## Pd(O) alloy at 700 K
ML-r2SCAN meta-GGA results
free energy change per solute atom on segregation from the bulk to grain boundaries: -0.53 eV

## MgRu5 (space group P63/mcm), neutral Ru vacancy, Ru-rich
ML-r2SCAN meta-GGA results
formation energy E_f: 1.66 eV

## Zn0.5625Cd0.25Mg0.1875Te/In0.25Al0.125Ga0.625As0.5Sb0.5 heterostructure, pseudomorphic on GaSb(001)
ML-HSE06 with spin–orbit coupling results
remark: this method failed a lab check
conduction band offset E_c(In0.25Al0.125Ga0.625As0.5Sb0.5) − E_c(Zn0.5625Cd0.25Mg0.1875Te): -0.86 eV

## amorphous Nb0.9La0.1O2.4/MoSe2 monolayer interface
ML-r2SCAN with hybrid band edges results
remark: a learned potential made the glass; this method failed a lab check
CBO (Nb0.9La0.1O2.4 minus MoSe2): 0.11 eV

## GdTa2NbO6 (space group Ama2)
ML-r2SCAN meta-GGA results
direction-averaged phonon thermal conductivity of the isotopically pure crystal at 300 K from the Boltzmann transport equation with r2SCAN: 21.1 W/mK

## BaTiO3(100) [P4mm] covered by Sc2Se3(001) [Fddd], lattice match 2
ML-r2SCAN+rVV10 results
remark: this method failed a lab check
work of separation: 1.21 J/m²

## Ta(111)/BiOI monolayer contact
ML-r2SCAN+rVV10 with HSE06 band edges results
remark: this method failed a lab check
electron Schottky barrier: -0.69 eV

## Co9Ge7Sn4 (space group R-3m)
ML-r2SCAN meta-GGA results
ΔE_f: 0.00 eV per atom

## Ca2STe (space group Cmc2_1)
ML-r2SCAN meta-GGA results
predicted band-gap energy: 2.22 eV

## Be4Ca2Cs2O13Te2 (space group P2_1/c), at 300 K
ML-r2SCAN meta-GGA results
isotopically pure lattice thermal conductivity: 2.52 W/mK

## BeSe2Zn (space group I-42d), Zn vacancy migration, ion charge: 2, path: the easiest
ML-r2SCAN on a learned potential's paths results
migration barrier E_m: 0.98 eV

## CrN18O6Po10Zr5 (space group R3)
ML-r2SCANh results
ΔE_f: -0.59 eV per atom

## Bi2Te2S(0001) [R-3m] covered by KCl(100) [Fm-3m]
ML-r2SCAN+rVV10 results
remark: this method failed a lab check
work of separation: 0.19 J/m²

## Ga16Mn7S28Se3 (space group Pmna)
ML-HSE06 hybrid DFT results
ion-clamped dielectric constant: 5.48

## AcRbTe2 (space group R-3m), neutral Te vacancy, Te-rich
ML-r2SCAN+rVV10 results
formation energy E_f: 4.65 eV

## β-(AlxGa1−x)2O3 (x = 0.75)/β-AlGaO3 heterostructure, pseudomorphic on β-Ga2O3(010)
an ML model of a dielectric-dependent hybrid with spin–orbit coupling results
remark: this method failed a lab check
valence band offset E_v(β-Al1.5Ga0.5O3) − E_v(β-AlGaO3): -0.12 eV

## scandium(III) sulfide (space group Fddd), Sr incorporated on the S sublattice
an ML model of the study of a defect (r2SCAN, against HSE06's band edges, with one trapped carrier's self-interaction removed) results
remark: further charges may be stable
defect formation energy E_f (E_F at midgap, most favorable chemical potentials): 1.23 eV

## GeO6Se2 (space group P2_1/c), F incorporated on the O sublattice, in the growth that favours it most
ML-r2SCAN with HSE06 band edges results
remark: further charges may be stable
defect formation energy E^f for a mid-gap Fermi level: 1.05 eV

## Cl40PdPt7Rb16 (space group I222)
ML-r2SCAN+rVV10 results
predicted band-gap energy: 1.27 eV

## Sr(111) on LiAlO2(100) (γ-LiAlO2 structure)
ML-r2SCAN+rVV10 results
remark: this method failed a lab check
work of separation: 0.47 J/m²

## InxGa1−xAs (x = 0.5625)/HgxZn1−xSe (x = 0.125) heterostructure, pseudomorphic on GaAs(110)
ML-HSE06 with spin–orbit coupling results
remark: this method failed a lab check
conduction band offset E_c(Hg0.125Zn0.875Se) − E_c(In0.5625Ga0.4375As): 0.21 eV

## amorphous Hf0.7Pr0.3O1.85/GaN interface
ML-r2SCAN with hybrid band edges results
remark: a learned potential made the glass; this method failed a lab check; 4f levels left out
CBO (Hf0.7Pr0.3O1.85 minus GaN): 1.80 eV

## Ca2Rh2In (space group Immm)
ML-r2SCAN meta-GGA results
K_0: 77 GPa

## amorphous La0.6Hf0.4O1.7/4H-SiC interface
ML-r2SCAN with hybrid band edges results
remark: a learned potential made the glass; this method failed a lab check
CBO (La0.6Hf0.4O1.7 minus 4H-SiC): 0.45 eV

## Bi3Na2O5 (space group I2_12_12_1)
ML-r2SCAN+rVV10 results
K_0: 45.9 GPa

## AgNTi3 (space group Cmcm), neutral N vacancy, N-rich
ML-r2SCAN meta-GGA results
formation energy E_f: 4.93 eV

## Ba4Ca8Mg3Ta (space group R-3m)
ML-r2SCAN meta-GGA results
mean linear CTE at 300 K: 18.7 ×10⁻⁶ K⁻¹

## Au17Si2(10-10) slab (space group R-3m)
ML-r2SCAN meta-GGA results
surface energy per unit area: 0.82 J/m²

## Mg3Nb2Se8 (space group P-1), at 300 K
ML-r2SCAN meta-GGA results
isotopically pure lattice thermal conductivity: 1.99 W/mK

## amorphous As89Mg11 oxynitride with 27% N
an ML model of a learned potential results
mass per unit volume: 3.93 g/cm^3

## HfZnIn (space group P63/mmc), (11-20) surface
ML-r2SCAN meta-GGA results
r²SCAN ΔE_ads(F): -2.18 eV

## HInLi2O8P2 (space group P2_1), Ge incorporated on the Li sublattice
ML-r2SCAN with HSE06 band edges results
remark: further charges may be stable
(+/0) CTL above the VBM: 4.77 eV